# ML estimates for materials that may not exist

* Ta(Se) alloy at 800 K: ML-r2SCAN meta-GGA intergranular segregation free energy -1.66 eV
* Cr(110) on TiS₂(0001): ML-r²SCAN+rVV10 with HSE06 band edges (remark: this method failed a lab check) electron injection barrier 0.23 eV
* monoclinic Tl₂Bi₂TeS₆ in C2/m: ML-r²SCAN+rVV10 effective mass of holes 0.64 m_0
* cubic GaN in F-43m, Si-for-N substitution (SiN): ML-HSE06 hybrid DFT (remark: further charges may be stable) acceptor level (0/−1) above Ev 2.00 eV